Predictions of a model fitted to DFT for real and hypothetical materials (not simulated directly)

The (101) surface of CsIn4Ag3Rh2O12 in P21/m, No. 11 was studied in ML-r2SCAN meta-GGA, where its surface formation energy equals 0.8 J/m2.
the calcium iron platinum oxide Ca3Fe2PtO9 in R-3m, No. 166 was studied in ML-HSE06 hybrid DFT, where its predicted Eg equals 0.0 eV.
Sb3FeAlS7 in P63, No. 173 (at 300 kelvin) was studied in ML-r2SCAN meta-GGA, where its isotopically pure lattice thermal conductivity equals 1.0 W/mK.
Within ML-DFT-LDA, La4Cu3Sb3Rh4O11 in P4/nmm is found to have an E_form of -2.0 eV atom⁻¹.
bilayer TaRhTe4 was studied in ML-r2SCAN+rVV10 (remark: this method failed a lab check), where its work of adhesion (Wad) equals 0.36 J/m2.
Within ML-r2SCAN meta-GGA, a PdZn/In2AsP(001) stack is found to have a γ_int of 0.8 J/m2.
Within ML-r2SCAN on a learned potential's paths, migration of the Np vacancy in neptunium oxide Np2O in Pbcn, No. 60 (path: the easiest) is found to have a migration energy of 1.1 eV.
Within ML-RPBE, the (110) surface of intermetallic ErHg in Pm-3m, No. 221 is found to have a DFT-RPBE adsorption energy E_ads of O of -2.4 eV.